Estimates, from a fitted model

Columns: ML-estimated fundamental gap [eV]; ML-estimated shear modulus [GPa]; ML-estimated thermal conductivity [W m⁻¹ K⁻¹]; ML-estimated volume per atom [Å³]; ML-estimated melting point T_m [K]
VSb2N0.97C0.03Cl14: 2.27 4.86 0.78 28.0 352
BaS₂Zn: 3.40 28.5 1.4 24.4 1568
In₁.₇₂As₀.₂₃₄P₀.₀₂₆S₃: 2.28 19.1 1.0 23.5 1136
KSbP₂S₅.₈O₀.₂: 2.81 9.8 0.9 24.7 770
BaScNaTe3: 1.58 18.2 0.9 32.1 1386
CsFeO₂: 3.10 24.2 3.1 18.61 1533
Ba6Ga7Sb3Te6Se15: 1.79 16.2 0.55 31.2 1138
Ba0.5Zn1.5GdSbO6: 3.69 67 2.1 12.83 1830
InHg₄P₂.₈Br₃.₂: 1.86 13.6 0.61 26.4 691
Bi₀.₉₅Er₀.₀₅TeI: 0.47 10.8 0.65 37.3 846
NiO₈S₂Tb: 4.71 45.3 3.3 11.85 1348
CuSbPbS0.5Se2.5: 0.90 16.7 0.49 25.0 828
Al₀.₉₄Mn₀.₀₆N: 5.04 121 32 10.59 2469
BiBrCu₇Se₅: 0.91 18.4 0.64 19.78 1051
trigonal CuP₂ScSe₆ (P-31c): 1.52 15.8 3.1 23.5 1058
H₄HgMo₂O₅: 2.53 22.1 1.7 11.24 764